Surrogate-model predictions

We ran ML-estimated HSE06 on Al on Zn's site next to Sb on Zn's site in InGaZnO4 [P2/m] (an ordered alloy) and found that its equilibrium binding energy at the conduction band's bottom is -0.26 eV. When an extra Mn atom between lattice sites paired with Cl at an interstitial site at nearest-neighbour distance in silicon is calculated with ML-estimated HSE06 (remark: shallow levels aren't counted), the transition level above valence band (+1/0) is 0.75 eV.